Neural-network predictions for known or invented materials (not first-principles results).

Crystal	Functional	Remark	Young's modulus (Y) [GPa]
amorphous Ba64Si36 oxynitride with 42% N	ML-r²SCAN+rVV10	a learned potential made the glass	52.4
amorphous Si0.8B0.2O0.26N1.1	ML-r²SCAN+rVV10	a learned potential made the glass	215
amorphous Si0.63K0.27B0.1O1.16N0.26	ML-r²SCAN+rVV10	a learned potential made the glass	49.7
amorphous P2O5/Li2O-doped SiO2 (9.8 mol% P2O5 and 5.2 mol% Li2O)	ML-r²SCAN+rVV10	a learned potential made the glass	62
amorphous Se60Ge35Sn5	ML-r²SCAN+rVV10	a learned potential made the glass	21.4
amorphous Ti67La21B7Y5	ML-DFT (r2SCAN)	a learned potential made the glass; the modulus is about 15% above a fully relaxed glass's	54
amorphous SnO2-In2O3-Al2O3-HfO2 (20.5 mol% In2O3, 16.4 mol% Al2O3 and 11 mol% HfO2, balance SnO2)	ML-r²SCAN+rVV10	a learned potential made the glass	129
amorphous Te61Sb20Se14Sn5	ML-r²SCAN+rVV10	a learned potential made the glass	20.9
amorphous Zn72In16Ge12 oxide	ML-r²SCAN+rVV10	a learned potential made the glass	92
amorphous Zn70In24Mg6 oxide	ML-r²SCAN+rVV10	a learned potential made the glass	97
amorphous Al0.59Zr0.41ON0.47	ML-r²SCAN+rVV10	a learned potential made the glass	158
amorphous Al0.57Hf0.37Si0.06O0.74N0.65	ML-r²SCAN+rVV10	a learned potential made the glass	173